Estimated by a model fitted to DFT

rutile IrO2(110) on TaN(11-20) [P-62m]
functional: ML-r2SCAN+rVV10
work of separation: 1.9 J/m^2

trigonal Sc2C(01-11) on cubic ZrRh3(100)
functional: ML-r2SCAN+rVV10
work of separation: 3.88 J/m^2

R-3c NdAlO3(11-20) on R-3c LaAlO3(10-14)
functional: ML-r2SCAN+rVV10
work of separation: 3.51 J/m^2

rhombohedral YOF(0001) on rhombohedral MgAl2Se4(0001)
functional: ML-r2SCAN+rVV10
work of separation: 0.34 J/m^2